Estimates for ideal, clean interfaces

At the ML-r2SCAN+rVV10 level, Pbcn W2C(101) on Fm-3m Ag(110) shows a work of separation (WoS) of 2.6 J m⁻².
According to ML-r2SCAN+rVV10, Cu(111) deposited on PdSi(011) (remark: this method has passed no lab check, and failed one on pairs that react) has an interfacial cleavage energy of 2.84 J m⁻².
At the ML-r2SCAN+rVV10 level, P63/mmc Be(0001) on P4/nmm NaMgAs(001) (remark: this method failed a lab check: work of separation) shows a work of separation (WoS) of 0.62 J m⁻².
According to ML-r2SCAN+rVV10, P63/mmc Zn(0001) on C2 Ni5Ge3(100) has a work of separation (WoS) of 2.58 J m⁻².
According to ML-r2SCAN+rVV10, rutile-type CoF2(100) with a 1:2 ordered perovskite Ba3MgNb2O9(01-11) overlayer has a work of separation (WoS) of 0.76 J m⁻².
At the ML-r2SCAN+rVV10 level, P6422 TaSi2(0001) on P-3m1 TiSe2(0001) shows a work of separation (WoS) of 1.03 J m⁻².
According to ML-r2SCAN+rVV10, R-3 BaSnF6(11-20) on P63/mmc LaSeF(0001) has a work of separation (WoS) of 0.77 J m⁻².
At the ML-r2SCAN+rVV10 level, orthorhombic Ag2SO4(011) with a rhombohedral AlF3(01-12) overlayer shows a work of separation (WoS) of 0.34 J m⁻².